{"compound": "Y4SiSe2", "space_group": "Cmcm", "method": "ML-r2SCAN+rVV10", "Poisson's ratio ν": 0.284}
{"compound": "Na2HTePtO5F3", "space_group": "P21/c", "method": "ML-r2SCAN meta-GGA", "Poisson's ratio ν": 0.288}
{"compound": "FePtS2", "space_group": "Pmna", "method": "ML-r2SCAN meta-GGA", "Poisson's ratio ν": 0.347}
{"compound": "Ti4GaGe3Bi16", "space_group": "Fmmm", "method": "ML-r2SCAN meta-GGA", "Poisson's ratio ν": 0.332}
{"compound": "CsIO4", "space_group": "I4_1/a", "method": "ML-r2SCAN meta-GGA", "Poisson's ratio ν": 0.313}
{"compound": "CoAu3Zn4", "space_group": "P4/mmm", "method": "ML-r2SCAN meta-GGA", "Poisson's ratio ν": 0.387}
{"compound": "La3FeO", "space_group": "C2/m", "method": "ML-r2SCAN+rVV10", "Poisson's ratio ν": 0.323}
{"compound": "La6CoCu6Ni2Pt3", "space_group": "Cm", "method": "ML-r2SCAN meta-GGA", "Poisson's ratio ν": 0.366}